crystal; space group; method; ab-plane hole mass [m_0]
rhombohedral MgSrO2 (magnesium strontium oxide); R-3m; ML-r2SCAN; 2.16